Machine-learning estimates, not calculations

Compound & Symmetry & Case & Theory & Remark & Result \\
\hline
Si & - & Zr interstitial in charge state 0, diamond-cubic & ML-r2SCAN & - & diffusion barrier 2.22 eV \\
tetragonal SrTiO3 & I4/mcm & C_Sr substitutional defect and Ca substituting for Ti on neighbouring sites & estimated HSE06 & shallow levels aren't counted & thermodynamic charge transition level (+2/0) from the valence band 0.86 eV \\
bulk 2H-MoS2 & - & nearest-neighbour pair of the Si_Mo substitutional defect and Hf substituting for Mo & surrogate HSE06 & shallow levels aren't counted & energy of the -2/-3 transition above the valence band top 1.24 eV \\
hexagonal La2O3 & P-3m1 & P substituting for O beside Be substituting for La & surrogate HSE06 & shallow levels aren't counted & +4/+2 level, VBM-referenced 2.48 eV \\
C & Fd-3m & Si(i) [+4], diamond-cubic & ML-estimated HSE06 & - & migration energy 2.8 eV \\
hafnon, HfSiO4 & - & diffusing Au interstitials [0] & estimated r2SCAN & - & hopping barrier for long-range diffusion 0.25 eV \\
zinc-blende GaP & - & +3 state of interstitial Ta & surrogate r2SCAN & - & migration energy 1.74 eV \\
alpha-SnO & P4/nmm & Cl substituting for O next to Lu at a Sn site & ML-HSE06 & - & neutral-state association energy 0.95 eV \\
wurtzite GaN & - & W substituting for Ga as a nearest neighbour of Si on the Ga sublattice & ML-predicted HSE06 & - & binding energy (positive if they attract) (Si_Ga(+1) + W_Ga(+2) → Si_Ga–W_Ga(+3)) -0.86 eV \\
monoclinic HfO2 & - & substitutional fluorine on the oxygen sublattice next to lanthanum replacing a hafnium atom & surrogate HSE06 & shallow levels aren't counted & 0/-2 level, VBM-referenced 5.6 eV \\
crystalline InGaZnO4, with Ga and Zn ordered in rows & - & complex of Si substituting for Ga and Al substituting for In at nearest-neighbour separation & ML-predicted HSE06 & - & binding energy (positive if they attract) (Fermi level at the conduction band's bottom) 0.02 eV \\
ZnSe & F-43m & substitutional Hf on the Zn sublattice diffusing with a Zn vacancy with charge 0, zinc-blende & ML-HSE06 & - & activation energy for migration 1.62 eV \\
α-Al2O3 & R-3c & Zn substituting for Al paired with substitutional Mn on the Al site at nearest-neighbour distance & ML-HSE06 & shallow levels aren't counted & E(0/-1) − E_VBM 2.68 eV \\
alpha-quartz GeO2 & - & single C atom replacing O and F substituting for O side by side & estimated HSE06 & - & fixed-charge binding energy for C_O(+3) + F_O(+1) → C_O–F_O(+4) -1.07 eV \\
sphalerite ZnTe & - & nearest-neighbor pair of Ga at a Zn site and Ga on the Te site & ML-estimated HSE06 & shallow levels aren't counted & transition level above valence band (+1/0) 0.12 eV \\
Si2N2O & Cmc21 & C on Si's site next to Li on Si's site & surrogate HSE06 & - & binding energy when E_F lies at the conduction band's bottom -1.76 eV \\
wurtzite ZnO & - & vacancy on the oxygen site beside silver at a zinc site & ML-HSE06 & shallow levels aren't counted & E_C − ε(+2/+1) 2.36 eV \\
wurtzite BeO & - & interstitial Mo in the +1 charge state & ML-estimated r2SCAN & - & energy barrier for diffusion (excluding formation) 1.89 eV \\
4H-SiC & - & Cr interstitial next to an extra, interstitial H atom & ML-HSE06 & - & binding energy (positive if they attract) (between neutral defects) 2.79 eV \\
α-quartz SiO2 & P3221 & 1NN complex of substitutional Be on the Si site with interstitial O & ML-predicted HSE06 & - & binding energy (positive if they attract) (Be_Si(0) + O_i(0) → Be_Si–O_i(0)) 2.77 eV \\
cubic GaAs & - & Br on As's site next to a vacancy of Ga & ML-estimated HSE06 & shallow levels aren't counted & 0/-1 level relative to the VBM 0.26 eV \\
BAs & F-43m & O migration by the interstitial mechanism, zinc-blende, charge -2 & ML-predicted r2SCAN & - & activation energy for migration 2.28 eV \\
InGaAs2 & - & vacancy-assisted F on As sites (with V_As), q = +3, ordered zinc-blende & ML-r2SCAN & - & diffusion barrier 2.21 eV \\
zinc-blende CdTe & - & Be at an interstitial site with Fe substituting for Cd as its nearest neighbour & ML-HSE06 & - & defect-pair binding energy for Fe_Cd(0) + Be_i(0) → Fe_Cd–Be_i(0) 0.34 eV \\
anatase TiO2 & I41/amd & Ba on Ti's site next to Sb on Ti's site & ML-predicted HSE06 & - & complex binding energy, Ba_Ti(+1) + Sb_Ti(+1) → Ba_Ti–Sb_Ti(+2) 0 eV \\
CoSi2 & - & As_Co–V_Co complex, fluorite-type & estimated r2SCAN & - & hopping barrier for long-range diffusion 2.79 eV \\
beta-Si3N4 & P63/m & Mn on Si's site next to Zr on Si's site & surrogate HSE06 & - & binding energy associated with Mn_Si(0) + Zr_Si(0) → Mn_Si–Zr_Si(0) 0.28 eV \\
rock-salt MgO & - & zinc substituting for magnesium next to a Li_i interstitial & surrogate HSE06 & - & binding energy of the neutral pair 1.07 eV \\
C-type Y2O3 & - & N on O's site next to interstitial Li & estimated HSE06 & shallow levels aren't counted & ε(+5/+3) above the valence band maximum 1.09 eV \\
TiC & Fm-3m & C-site Au with an adjacent C vacancy, rock-salt & ML-r2SCAN & - & rate-limiting migration barrier 4.34 eV \\
bulk hexagonal BN & - & C on B's site next to P on N's site & estimated HSE06 & - & binding energy associated with C_B(0) + P_N(0) → C_B–P_N(0) 1.23 eV \\
diamond-cubic Ge & Fd-3m & 1NN complex of an interstitial Be atom with one C atom in place of a host Ge atom & estimated HSE06 & - & binding energy with pair and constituents neutral 0.95 eV \\